Estimates from a network trained on simulations for real and hypothetical materials

With ML-r2SCAN+rVV10, we obtain for C12H10Cl3P (C2/c) a formation energy per atom of -0.13 eV per atom.
Calculations on a neutral N vacancy in RbB4CN3 (Pccn) (N-rich chemical potentials) with ML-r2SCAN meta-GGA yield a formation energy E_f of 7.20 eV.
Calculations on Rb in an interstitial position in SrO (Cmcm) with an ML model of the study of a defect (r2SCAN, against HSE06's band edges) (remark: further charges may be stable) yield a ΔH_f of the defect at E_F = E_VBM + E_g/2 in its most favorable growth limit of 4.65 eV.
Calculations on Se on the Hg site in Ti2Hg4Te3Se6 (P-43m) (under the most favorable growth conditions for the defect) with ML-r2SCAN+rVV10 with HSE06 band edges (remark: further charges may be stable) yield an E_form (E_F at midgap) of 1.18 eV.